Rough figures, taken from calculations and perturbed at random

| Formula | Symmetry | System | Functional | Remark | Result |
|---|---|---|---|---|---|
| 4H-carborundum | - | defect pair of vanadium on the silicon site and gallium on the silicon site | approximate HSE06 hybrid DFT | - | binding energy (positive if they attract) (Ga_Si(-1) + vanadium_Si(+1) → Ga_Si–vanadium_Si(0)) 0.61 eV |
| ZnS | - | interstitially diffusing Au, q = +1, zinc-blende | approximate r2SCAN | - | long-range migration barrier (in all three dimensions) 0.95 eV |
| beta-Si3N4 | - | H interstitial directly beside B on the Si sublattice | approximate HSE06 | - | E_B (neutral) 4.25 eV |
| α-quartz GeO2 | - | vacant Ge site beside P on the Ge site | approximate HSE06 | the host may rearrange around P_Ge–v_Ge(0); P_Ge–v_Ge can rearrange into a lower defect | 0/-1 charge-state transition energy above the VBM 3.28 eV |
| rutile SnO2 | - | Sb atom occupying a Sn site beside In substituting for Sn | approximate HSE06 | - | neutral binding energy 2.69 eV |
| monoclinic HfO2 | - | Zr on Hf's site next to a vacancy of O | approximate HSE06 | - | binding energy for Zr_Hf(0) + v_O(-1) → Zr_Hf–v_O(-1) 0.35 eV |
| diamond cubic Si | Fd-3m | Te on Si's site next to Te on Si's site | approximate HSE06 | - | distance of the +2/+1 level below the conduction band 0.13 eV |
| wurtzite GaN | P63mc | single Al atom replacing Ga with Mg occupying one Ga site as its nearest neighbour | approximate HSE06 | - | binding energy of the neutral pair 0.29 eV |
| α-quartz SiO2 | P3221 | complex of a Ga_Si substitution and interstitial Li | approximate HSE06 | Ga_Si–Li_i(-2) can rearrange into a lower defect; the host may rearrange around Ga_Si–Li_i(-2); some electrons of Ga_Si–Li_i(-2) may be the host's own; Ga_Si–Li_i can rearrange into a lower defect; the host may rearrange around Li_i(-1) | energy gain upon Ga_Si(-1) + Li_i(-1) → Ga_Si–Li_i(-2) -0.23 eV |
| monoclinic ZrO2 | - | C-on-O substitution with a single Cl atom replacing O as its nearest neighbour | approximate HSE06 | a level of C_O–Cl_O may be missing | energy of the +4/+3 transition above the valence band top 2.73 eV |
| α-Al2O3 | - | single Mg atom replacing Al with substitutional C on the O site as its nearest neighbour | approximate HSE06 | - | reaction energy gain for C_O(-1) + Mg_Al(-1) → C_O–Mg_Al(-2) -1.01 eV |
| w-AlN | - | vacancy on the nitrogen site beside an aluminum vacancy | approximate HSE06 | - | location of ε(+3/+2) above the valence band edge 0.33 eV |